Estimated by a model fitted to DFT

With estimated r2SCAN+rVV10, we obtain for hexagonal ZrNi$_3$(10-11)/cubic ScPt(110) a work of separation (WoS) of 3.5 J m⁻².

With estimated r2SCAN+rVV10, we obtain for monoclinic NbTe$_2$(20-1)/body-centered cubic V(110) a work of separation (WoS) of 2.1 J m⁻².

Calculations on cubic ZnS(111)A/rhombohedral KErS$_2$(0001) with estimated r2SCAN+rVV10 yield a work of separation (WoS) of 0.4 J m⁻².

With estimated r2SCAN+rVV10, we obtain for B2 SmRh(111)/monoclinic YTaO$_4$(001) (remark: this method failed a lab check: work of separation) a work of separation (WoS) of 1.6 J m⁻².

Calculations on bct In(110)/rhombohedral GeTe(11-20) with estimated r2SCAN+rVV10 (remark: this method failed a lab check: work of separation) yield a work of separation (WoS) of 0.7 J m⁻².

Calculations on cubic V$_3$Sn(111)/trigonal Pd$_3$P$_2$S$_8$(0001) with estimated r2SCAN+rVV10 (remark: this method failed a lab check: work of separation) yield a work of separation (WoS) of 3.1 J m⁻².

With estimated r2SCAN+rVV10, we obtain for cubic Ir(111)/cubic Rb$_2$O(110) (remark: this method failed a lab check: work of separation) a work of separation (WoS) of 1 J m⁻².

With estimated r2SCAN+rVV10, we obtain for Fm-3m Co2FeSi(111) on P-3m1 HfTe2(0001) a work of separation (WoS) of 1.7 J m⁻².

With estimated r2SCAN+rVV10, we obtain for trigonal Ag$_2$F(10-10)/cubic MgAu(111) a work of separation (WoS) of 2.6 J m⁻².

Calculations on ε-ZnO$_2$H$_2$(010)/hexagonal Na$_3$P(10-10) with estimated r2SCAN+rVV10 yield a work of separation (WoS) of 1.2 J m⁻².

Calculations on rhombohedral SrCN$_2$(01-12)/cubic PtP$_2$(110) with estimated r2SCAN+rVV10 yield a work of separation (WoS) of 0.9 J m⁻².

Calculations on cubic LaPt$_2$(111)/cubic ScPd$_3$(111) with estimated r2SCAN+rVV10 yield a work of separation (WoS) of 3.3 J m⁻².

With estimated r2SCAN+rVV10, we obtain for I4/mmm Ca4As2O(001) on R-3m LiCoO2(10-14) a work of separation (WoS) of 1 J m⁻².

Calculations on tetragonal SrNb$_4$O$_6$(001)/rhombohedral CaPtF$_6$(11-20) with estimated r2SCAN+rVV10 (remark: this method failed a lab check: work of separation) yield a work of separation (WoS) of 3.3 J m⁻².

With estimated r2SCAN+rVV10, we obtain for fcc Cu(100)/rhombohedral PdCoO$_2$(0001) a work of separation (WoS) of 4.5 J m⁻².

With estimated r2SCAN+rVV10, we obtain for WC-type ZrTe(10-10)/tetragonal TaRu(111) a work of separation (WoS) of 2.1 J m⁻².

Calculations on Im-3m Fe(100) on Pm-3m HoTl(111) with estimated r2SCAN+rVV10 yield a work of separation (WoS) of 2.8 J m⁻².

Calculations on the RuAl(110)–Ti-terminated Ti$_2$SnC(0001) (211 MAX type) interface with estimated r2SCAN+rVV10 (remark: this method has passed no lab check, and failed one on pairs that react) yield an interfacial cleavage energy of 4.9 J m⁻².

Calculations on Pm-3m LaPb3(110) on I41md NbP(001) with estimated r2SCAN+rVV10 yield a work of separation (WoS) of 2.6 J m⁻².

Calculations on I4/mmm Pt2Si(100) on P42/mmc PtS(110) with estimated r2SCAN+rVV10 (remark: this method failed a lab check: work of separation) yield a work of separation (WoS) of 1.9 J m⁻².

Calculations on rhombohedral Sb(01-15)/CuAu-type NbIr(110) with estimated r2SCAN+rVV10 yield a work of separation (WoS) of 2.5 J m⁻².

With estimated r2SCAN+rVV10, we obtain for I4/m Nb5Te4(110) on Fm-3m YH2(111) a work of separation (WoS) of 1 J m⁻².

With estimated r2SCAN+rVV10, we obtain for monoclinic As$_2$Se$_3$(010)/cubic SnF$_3$(110) a work of separation (WoS) of 0.2 J m⁻².

With estimated r2SCAN+rVV10, we obtain for B2 SmRh(110)/hexagonal Cr$_2$AlC(0001) a work of separation (WoS) of 3.8 J m⁻².